Estimates from a network trained on simulations for known or invented materials

We ran ML-HSE06 hybrid DFT on Be3CaO4 [Amm2] and found that its high-frequency relative permittivity is 3.0.

When a-Al19.4Pb9.9B8.2Si3.7O58.8 is calculated with ML-r2SCAN+rVV10 (remark: a learned potential made the glass), the ρ is 4.5 g/cc.

We ran ML-r2SCAN meta-GGA on BaMgZn2 [Pnma] and found that its bare plasma frequency ω_pl is 3.0 eV.

We ran ML-r2SCAN+D3 on amorphous gallium-germanium-tellurium-selenium (13 at.% Ga, 46 at.% Ge, 35 at.% Te and 6 at.% Se) (remark: a learned potential made the glass) and found that its estimated bandgap energy with band tails omitted is 1.2 eV.